Surrogate-model predictions

When the K-on-Sn substitution immediately neighbouring one Mg atom in place of a host Sn atom in α-SnO (P4/nmm) is calculated with ML-HSE06 (remark: shallow levels aren't counted), the ε(0/-1) referenced to the valence band edge is 0.15 eV.
We ran ML-HSE06 on the Ga vacancy with an extra Na atom between lattice sites as its nearest neighbour in β-Ga2O3 (remark: shallow levels aren't counted) and found that its position of the 0/-1 level above the VBM is 1.38 eV.
When a complex of Mg on the Si sublattice and a single Na interstitial at nearest-neighbour separation in alpha-quartz SiO2 is calculated with ML-predicted HSE06 (remark: shallow levels aren't counted), the transition level above valence band (0/-1) is 2.1 eV.
We ran ML-predicted HSE06 on the O-on-N substitution next to Be occupying one Si site in beta-Si3N4 (remark: shallow levels aren't counted) and found that its transition level above valence band (0/-1) is 0.53 eV.
When the Mg_Al-W_Al pair in theta-Al2O3 (C2/m) is calculated with surrogate HSE06 (remark: shallow levels aren't counted), the location of ε(-1/-2) above the valence band edge is 6.39 eV.
We ran surrogate HSE06 on Zn on the Al sublattice immediately neighbouring substitutional Sn on the Al site in wurtzite AlN (P63mc) (remark: shallow levels aren't counted) and found that its +1/0 level, VBM-referenced is 0.41 eV.
When gallium substituting for germanium next to an extra, interstitial nitrogen atom in diamond-cubic Ge is calculated with ML-predicted HSE06 (remark: shallow levels aren't counted), the transition level above valence band (0/-1) is 0.7 eV.
We ran surrogate HSE06 on a Ni interstitial beside B on the Si site in SiGe, ordered as zinc blende (the real alloy is random) (remark: shallow levels aren't counted) and found that its transition level above valence band (+1/0) is 0.03 eV.
We ran ML-estimated HSE06 on substitutional Sn on the Ga site paired with the Co_i defect at nearest-neighbour distance in wurtzite GaN (P63mc) (remark: shallow levels aren't counted) and found that its E(+2/+1) − E_VBM is 2.99 eV.
We ran ML-predicted HSE06 on a complex of interstitial O and substitutional Ag on the Si site at nearest-neighbour separation in silicon (remark: shallow levels aren't counted) and found that its energy of the +1/0 transition above the valence band top is 0.3 eV.
When the Li interstitial as a nearest neighbour of H at an interstitial site in zinc-blende SiC is calculated with estimated HSE06 (remark: shallow levels aren't counted), the (+2/0) level measured from the valence band maximum is 1.19 eV.
When substitutional Be on the In sublattice next to a Ga atom occupying an In site in bixbyite In2O3 is calculated with ML-estimated HSE06 (remark: shallow levels aren't counted), the transition level above valence band (0/-1) is 1.27 eV.
We ran estimated HSE06 on Mg on Ga's site next to Nb on Ga's site in zinc-blende GaAs (remark: shallow levels aren't counted) and found that its +1/0 level, VBM-referenced is 0.67 eV.
When a nearest-neighbor pair of interstitial O and La on the Hf site in monoclinic HfO2 (P21/c) is calculated with ML-HSE06 (remark: shallow levels aren't counted), the transition level for 0/-1 relative to the VBM is 1.26 eV.
When an antimony atom occupying a zirconium site next to tungsten on the zirconium site in monoclinic ZrO2 is calculated with surrogate HSE06 (remark: shallow levels aren't counted), the transition level above valence band (+2/+1) is 3.34 eV.
When Be on Zr's site next to Sc on Hf's site in Hf0.5Zr0.5O2 in hafnia's polar orthorhombic form, with Hf and Zr in alternate (001) planes is calculated with estimated HSE06 (remark: shallow levels aren't counted), the location of ε(+1/0) above the valence band edge is 0.9 eV.